Estimated by a model fitted to DFT

P6_3/mmc PtSb (10-10) on top of Pm-3m TmMg (100) was studied in surrogate r²SCAN+rVV10, where its work of separation equals 2.87 J/m².
Within surrogate r²SCAN+rVV10, P4_2/mnm MoO2 (100) on top of P6_3/mmc Re (0001) is found to have a work of separation of 3.29 J/m².
Within surrogate r²SCAN+rVV10, Pm-3m HfIr3 (100) on top of Pnma Sb2Se3 (100) (remark: this method failed a lab check: work of separation) is found to have a work of separation of 3.05 J/m².
Within surrogate r²SCAN+rVV10, Pm-3m CoAl (100) on top of Pm-3m ScAl3 (110) is found to have a work of separation of 5.44 J/m².
Within surrogate r²SCAN+rVV10, P-3m1 MgI2 (0001) on top of P4/nmm LaOBr (001) is found to have a work of separation of 0.16 J/m².
Im-3m Nb (110) on top of I4_1/amd MoB (001) was studied in surrogate r²SCAN+rVV10, where its work of separation equals 5.11 J/m².
Within surrogate r²SCAN+rVV10, P6_3/mcm Ti5Si3 (10-10) on top of I-42m Cu2ZnGeS4 (001) (remark: this method failed a lab check: work of separation) is found to have a work of separation of 2.93 J/m².
Cmcm Hf3AlN (001) on top of P-62m Pd2Ge (11-21) was studied in surrogate r²SCAN+rVV10, where its work of separation equals 3.45 J/m².
Fm-3m Cs2PtCl6 (110) on top of Fm-3m Li2S (110) was studied in surrogate r²SCAN+rVV10, where its work of separation equals 0.24 J/m².
Within surrogate r²SCAN+rVV10, P6_3/mcm Hf5Ge3 (10-10) on top of Fm-3m Rh (110) is found to have a work of separation of 5.53 J/m².
Within surrogate r²SCAN+rVV10, F-43m GaAs (100) on top of Pnma LaScO3 (001) is found to have a work of separation of 1.14 J/m².
Pnma Pt3Ge2(100) on Fm-3m Yb(111) was studied in surrogate r²SCAN+rVV10, where its work of separation equals 3.77 J/m².
Pnma Sr2Si (100) on top of Ia-3 Sc2O3 (100) was studied in surrogate r²SCAN+rVV10, where its work of separation equals 1.8 J/m².
Pnma NiSi(001) on Pm-3m TiIr3(110) was studied in surrogate r²SCAN+rVV10, where its work of separation equals 4.92 J/m².
Cmcm SrSn (010) on top of Pnma NiGe (001) was studied in surrogate r²SCAN+rVV10, where its work of separation equals 1.55 J/m².
Within surrogate r²SCAN+rVV10, P6222 NbSi2(10-11) on Cmcm TiSi2(021) is found to have a work of separation of 3.11 J/m².
Pm-3m ThTe (110) on top of P4/nmm WO3 (001) was studied in surrogate r²SCAN+rVV10 (remark: this method failed a lab check: work of separation), where its work of separation equals 2.38 J/m².
Within surrogate r²SCAN+rVV10, a Cd (0001)/LiGaO2 (100) stack (remark: this method failed a lab check: a work of adhesion's change between two substrates) is found to have a work of separation of 1.12 J/m².
P6_3/mmc Pt2B (0001) on top of F-43m BN (110) was studied in surrogate r²SCAN+rVV10 (remark: this method failed a lab check: work of separation), where its work of separation equals 1.37 J/m².
Within surrogate r²SCAN+rVV10, Cmcm Pd3Te2(110) on P63/mcm Hf5Al3N(0001) is found to have a work of separation of 3.57 J/m².
Within surrogate r²SCAN+rVV10, P2_1/m TiS3 (001) on top of Pnma SrCO3 (101) is found to have a work of separation of 0.27 J/m².
I4_1/a SrZnF4 (001) on top of P4/nmm CaHI (001) was studied in surrogate r²SCAN+rVV10, where its work of separation equals 0.41 J/m².
Pnma ZrPtGe(001) on Pnma YCuS2(001) was studied in surrogate r²SCAN+rVV10 (remark: this method failed a lab check: work of separation), where its work of separation equals 1.16 J/m².
Fm-3m Ag (100) on top of Pnma PbBr2 (001) was studied in surrogate r²SCAN+rVV10 (remark: this method failed a lab check: work of separation), where its work of separation equals 0.57 J/m².